hafnium calcium nitride Hf₄CaN₂ (Cmcm), (130) slab | ML-r2SCAN+rVV10 | vacuum work function 3.38 eV
Al1 Ge1 Mn1 O5 (Pnnm) | ML-r2SCAN+U and HSE06 | high-frequency dielectric constant 3.30